1. BiSbY2 (01-12) surface (space group No. 166): ML-r²SCAN+rVV10 workfunction 4.30 eV
2. Hg6Mg (0001) surface (space group No. 148): ML-DFT (r2SCAN) workfunction 4.03 eV
3. HfPt5Sn (001) surface (space group No. 123): ML-DFT (r2SCAN) workfunction 4.76 eV
4. GaMg3Pd3 (221) surface (space group No. 65): ML-DFT (LDA) workfunction 4.33 eV
5. Pd2RuTi3 (113) surface (space group No. 123): ML-DFT (r2SCAN) workfunction 4.04 eV
6. TaTe5 (space group Cmcm), (041) surface: ML-r²SCAN+D4 workfunction 4.36 eV
7. AlCHf2 (10-11) surface (space group No. 194): ML-DFT (r2SCAN) workfunction 3.88 eV
8. SrCu2Zn (space group R-3m), (11-26) surface: ML-DFT (r2SCAN) workfunction 3.15 eV
9. AlTe4Y5 (131) surface (space group No. 12): ML-DFT (r2SCAN) workfunction 3.22 eV
10. Ge3Nb4 (0001) surface (space group No. 162): ML-DFT-PBEsol workfunction 3.91 eV
11. AuSn2 (100) surface (space group No. 62): ML-DFT (r2SCAN) workfunction 4.33 eV
12. HfCoPtZn (space group F-43m), (110) surface: ML-DFT (r2SCAN) workfunction 4.39 eV